Surrogate-model predictions

Formula	Method	Remark	Ideal work of separation [J/m^2]
cubic Nb3Pt(100)/tetragonal CaWO4(001) stack	estimated r2SCAN+rVV10	this method failed a lab check: work of separation	1.96